Learned estimates of DFT results for materials that may not exist:

compound, theory, remark, modulus of elasticity [GPa]
"amorphous SiO2-CaO (43 mol% CaO, balance SiO2)", ML-r²SCAN+rVV10, a learned potential made the glass, 70
amorphous Zr51Ta49 oxide, ML-r²SCAN+rVV10, a learned potential made the glass, 115
amorphous Fe58Zr24Co13Ga5, ML-DFT-r2SCAN, a learned potential made the glass; the modulus is about 15% above a fully relaxed glass's, 115
amorphous Se69Ag22Ti9, ML-r²SCAN+rVV10, a learned potential made the glass, 28.3
amorphous P2O5/MgO-doped SiO2 (4.2 mol% P2O5 and 4.2 mol% MgO), ML-r²SCAN+rVV10, a learned potential made the glass, 67
amorphous Co63B27W7Ta3, ML-DFT-r2SCAN, a learned potential made the glass; the modulus is about 15% above a fully relaxed glass's, 211
amorphous Fe55Co23P19Ga3, ML-DFT-r2SCAN, a learned potential made the glass; the modulus is about 15% above a fully relaxed glass's, 150
amorphous Sr0.7N0.3 (2.156 g/cc), ML-r²SCAN+rVV10, a learned potential made the glass, 30.5
amorphous H31C38Sn22O9 at 2.290 g/cm³, ML-r²SCAN+rVV10, a learned potential made the glass, 112
amorphous Ge62Ti16Se15As7, ML-r²SCAN+rVV10, a learned potential made the glass, 71
"amorphous In2O3-Lu2O3-GeO2-HfO2 (26.3 mol% In2O3, 24.1 mol% Lu2O3 and 19.5 mol% HfO2, balance GeO2)", ML-r²SCAN+rVV10, a learned potential made the glass, 108
amorphous Sn80Zr13In4Zn3 oxide, ML-r²SCAN+rVV10, a learned potential made the glass, 129